Machine-learning estimates, not calculations

surrogate r²SCAN+rVV10 run on Fm-3m Rh(111) on P-31m Ta2N(0001) finished: work of separation = 6.4 J/m²
surrogate r²SCAN+rVV10 run on ZnRh2O4 (100) with a Pd (100) overlayer (remark: this method failed a lab check: work of separation) finished: work of separation = 2.1 J/m²
surrogate r²SCAN+rVV10 run on SrTa2O6 (001) with a CuBr (110) overlayer finished: work of separation = 0.3 J/m²
surrogate r²SCAN+rVV10 run on CaCl2 (110) with a Ta3B2 (110) overlayer (remark: this method failed a lab check: work of separation) finished: work of separation = 1 J/m²
surrogate r²SCAN+rVV10 run on Cu2HgGeS4 (110) with a HfRu (100) overlayer (remark: this method failed a lab check: work of separation) finished: work of separation = 3.2 J/m²
surrogate r²SCAN+rVV10 run on ErSb (100) with a TaRu (101) overlayer finished: work of separation = 2.5 J/m²
surrogate r²SCAN+rVV10 run on I4/m Ti4O5(100) on I-4 BPO4(100) (remark: this method failed a lab check: work of separation) finished: work of separation = 1.8 J/m²
surrogate r²SCAN+rVV10 run on CaBr2 (010) with a CuScS2 (11-20) overlayer finished: work of separation = 0.6 J/m²
surrogate r²SCAN+rVV10 run on RbLaO2 (10-14) with a SrTiO3 (110) overlayer finished: work of separation = 0.6 J/m²
surrogate r²SCAN+rVV10 run on I-42d CuAlTe2(001) on I-42d AgGaSe2(101) finished: work of separation = 0.8 J/m²
surrogate r²SCAN+rVV10 run on KSmS2 (10-11) with a PtCoO2 (01-12) overlayer (remark: this method failed a lab check: work of separation) finished: work of separation = 0.8 J/m²
surrogate r²SCAN+rVV10 run on Pm-3m LaSn3(110) on R-3m KYS2(10-14) (remark: this method failed a lab check: work of separation) finished: work of separation = 0.6 J/m²
surrogate r²SCAN+rVV10 run on ZrTe (10-10) with a Zr3Si (100) overlayer finished: work of separation = 1.9 J/m²
surrogate r²SCAN+rVV10 run on Im-3m Na(110) on P-3m1 La2O2S(0001) (remark: this method failed a lab check: work of separation) finished: work of separation = 0.4 J/m²
surrogate r²SCAN+rVV10 run on Hf (10-10) with a TiW (110) [bcc (110)] overlayer finished: work of separation = 4.1 J/m²
surrogate r²SCAN+rVV10 run on P63/mmc BaNiO3(10-10) on P212121 BaSiO3(001) finished: work of separation = 1.1 J/m²
surrogate r²SCAN+rVV10 run on Cu3TaSe4 (110) with a NaCl (110) overlayer finished: work of separation = 0.6 J/m²
surrogate r²SCAN+rVV10 run on Pm-3m RbGeI3(100) on F-43m InAs(100) finished: work of separation = 0.8 J/m²
surrogate r²SCAN+rVV10 run on Bi2Se3O10 (110) with a ScSe (100) overlayer (remark: this method failed a lab check: work of separation) finished: work of separation = 1.1 J/m²
surrogate r²SCAN+rVV10 run on β-W (110) with a LaPd3 (100) overlayer finished: work of separation = 4.4 J/m²
surrogate r²SCAN+rVV10 run on ilmenite-type CaSnO3 (0001) with a LaSb (100) overlayer (remark: this method failed a lab check: work of separation) finished: work of separation = 0.7 J/m²
surrogate r²SCAN+rVV10 run on HoAs (100) with a LaS (100) overlayer finished: work of separation = 1.6 J/m²
surrogate r²SCAN+rVV10 run on MgPd (111) with a LaSn3 (111) overlayer finished: work of separation = 2.3 J/m²
surrogate r²SCAN+rVV10 run on Fm-3m PbS(110) on Pnnm In4Se3(010) finished: work of separation = 0.5 J/m²
surrogate r²SCAN+rVV10 run on NaCl (100) with an AlB2 (0001) overlayer (remark: this method failed a lab check: work of separation) finished: work of separation = 0.3 J/m²
surrogate r²SCAN+rVV10 run on Ba3MgNb2O9 (01-11) with a TaIr3 (100) overlayer (remark: this method failed a lab check: work of separation) finished: work of separation = 3.5 J/m²
surrogate r²SCAN+rVV10 run on Mg2Si (111) with a ZrN (100) overlayer (remark: this method failed a lab check: work of separation) finished: work of separation = 1.1 J/m²
surrogate r²SCAN+rVV10 run on Pm-3m TmIn3(100) on P4/mbm RbAlF4(001) (remark: this method failed a lab check: work of separation) finished: work of separation = 0.3 J/m²
surrogate r²SCAN+rVV10 run on TmMg (110) with a CoGa (110) overlayer finished: work of separation = 3 J/m²
surrogate r²SCAN+rVV10 run on YSF (0001) with a Pt2Ge3 (001) overlayer (remark: this method failed a lab check: work of separation) finished: work of separation = 0.6 J/m²
surrogate r²SCAN+rVV10 run on Zr (0001) coating on LaB6 (111) (calcium hexaboride type) (remark: this method has passed no lab check, and failed one on pairs that react) finished: work of separation = 3 J/m²
surrogate r²SCAN+rVV10 run on Pb(001) on GaN(10−10) (wurtzite structure) (remark: this method failed its lab check) finished: work of separation = 0.9 J/m²